ML-hybrid DFT (HSE06) gives RbUO3Br [P21/m] an electronic permittivity of 3.20.
ML-r²SCAN0 predicts that Rb3ScC22F20 [R-3m, no. 166] has an electronic permittivity of 2.52.
ML-hybrid DFT (HSE06) predicts that Cu8Ge8O7N8S [Cm, no. 8] has an electronic permittivity of 4.61.
ML-r²SCAN and r²SCAN+rVV10 gives SrAg2(SiO3)2 [P-3, no. 147] an electronic permittivity of 3.20.
ML-hybrid DFT (HSE06) gives NaSr(HPO4)Cl [Pnma] an electronic permittivity of 2.48.
ML-DFT (r2SCAN) gives SrAlPN [P-62m, no. 189] an electronic permittivity by r2SCAN of 6.53.
ML-DFT (r2SCAN) gives Ra3Al3N5 [C2/c] an electronic permittivity of 5.77.
ML-r²SCAN+U and HSE06 predicts that ScFeW2O8 [P-1, no. 2] has an electronic permittivity of 5.49.
ML-hybrid DFT (HSE06) predicts that CaCdHg2S4 [P-1] has an electronic permittivity of 5.36.
ML-hybrid DFT (HSE06) gives CdHgSi2P4 [C2, no. 5] an electronic permittivity of 10.2.
ML-hybrid DFT (HSE06) gives BeZnRe4O16 [C2/m] an electronic permittivity of 2.85.
ML-hybrid DFT (HSE06) predicts that AgMgInSe3 [C222, no. 21] has an electronic permittivity of 5.80.
ML-DFT (r2SCAN) gives CsK2Si2NH4F20 [P21] an electronic permittivity of 1.86.
ML-DFT (r2SCAN) predicts that Li2AcInSe4 [Ama2, no. 40] has an electronic permittivity by r2SCAN of 5.60.
ML-DFT (r2SCAN) gives Np4Te2P2H8S3 [P4/m, no. 83] an electronic permittivity by r2SCAN of 9.1.
ML-DFT (r2SCAN) gives K3Sr23Pu9Hf2Se15 [P1, no. 1] an electronic permittivity by r2SCAN of 9.0.
ML-r²SCAN and HSE06 predicts that Ag2F5 [C2/c, no. 15] has an electronic permittivity of 7.69.
ML-PBEsol+U gives ZnHf2O5 [P2_1/c, no. 14] an electronic permittivity of 4.61.
ML-hybrid DFT (HSE06) predicts that BaSb2 [Pna2_1, no. 33] has an electronic permittivity of 12.2.
ML-r²SCAN+U and HSE06 gives VZn2FeF12 [R-3, no. 148] an electronic permittivity of 2.62.
ML-DFT (r2SCAN) predicts that Ba2HfF8 [Pnma, no. 62] has an electronic permittivity of 2.45.
ML-DFT (r2SCAN) predicts that LiSr2AlSb2Se [P2/m, no. 10] has an electronic permittivity by r2SCAN of 7.81.
ML-hybrid DFT (HSE06) predicts that fergusonite-type neodymium tantalate has an electronic permittivity of 4.07.
ML-hybrid DFT (HSE06) predicts that RhSCl [Pnma, no. 62] has an electronic permittivity of 7.58.